crystal & symmetry & functional & remark & predicted E_gap [eV] \\
\hline
TlIn4As3S2 & P-4m2, no. 115 & ML-G0W0 with spin-orbit coupling & - & 0.8 \\
AuPt2Ag & P4/mmm, no. 123 & ML-HSE & - & 0.0 \\
BaLi2SiSe2S2 & P2_1/c, no. 14 & ML-DD-r2SCANH with spin-orbit coupling & - & 4.3 \\
LiBi4Cu3Ge8O32 & P-1 & ML-HSE & - & 1.7 \\
CaTiO3 & P1 & ML-HSE & - & 4.1 \\
aluminium niobate (AlNbO4) & C2/m, no. 12 & ML-HSE & - & 5.2 \\
KPrMgCdS4 & P3m1, no. 156 & ML-GW (G0W0@r2SCAN) & 4f levels left out & 3.6 \\
Rb2ZnPu3O12 & R-3m & ML-HSE & - & 2.4 \\
Mn6SiGe3Se12 & P-31c, no. 163 & ML-HSE & - & 1.1 \\
Re3Se4Cl & P-1, no. 2 & ML-HSE & - & 1.8 \\
titanium disulfate (Ti(SO4)2) & R3, no. 146 & ML-HSE & - & 4.0 \\
Tl2HgBr4 & C2/m, no. 12 & ML-HSE & - & 2.8 \\
CaV5NiAs2 & P6_3/mmc, no. 194 & ML-HSE & - & 0.0 \\
Na2CaSiS4 & I4/m, no. 87 & ML-HSE & - & 4.0 \\
CaFeH3 & Pm-3m & ML-HSE & - & 0.0 \\
Ag2NiSiS4 & Fmm2, no. 42 & ML-HSE & - & 1.6 \\
Zn2ZrTiN4 & Pc, no. 7 & ML-G0W0 with spin-orbit coupling & - & 3.2 \\
CsPbBi & C222_1, no. 20 & ML-HSE & - & 1.2 \\
S8H6N4O8 & P2_1/c, no. 14 & ML-HSE & - & 4.2 \\
Cu2In2Te3S & C2 & ML-HSE & - & 1.0 \\
K4In3AlP4 & Pm, no. 6 & ML-HSE & - & 1.3 \\
Ba4Nb2TeO12 & R3m & ML-HSE & - & 4.4 \\
Be3Ge2TiAs6 & Fdd2, no. 43 & ML-HSE & - & 1.0 \\
CaTm2Si4O12 & Cmme, no. 67 & ML-HSE & 4f levels left out & 6.6 \\
C15H16INO & C2 & ML-HSE & - & 4.1 \\
K6PbCdSc4S12 & P2/m, no. 10 & ML-GW (G0W0@r2SCAN) & - & 1.6 \\
CrGeO3 & Fdd2, no. 43 & ML-HSE & - & 3.4 \\
Sr2CaSi3B3N9 & Pmn2_1, no. 31 & ML-DD-r2SCANH with spin-orbit coupling & - & 5.3 \\
ScIO2F2 & Cmcm, no. 63 & ML-HSE & - & 4.1 \\
Rb3SrZn2F9 & P1 & ML-HSE & - & 6.9 \\
Li3NpPu2S6 & C2/m, no. 12 & ML-HSE & - & 1.5 \\
Sr2NiCoN2 & Pmmm, no. 47 & ML-HSE & - & 0.1 \\